## V2Ga5 on c-BN(110)
ML-r2SCAN results
interface energy: 3.6 J/m²

## NiZn contact to SiGe(001)
ML-r2SCAN results
interface energy: 0.5 J/m²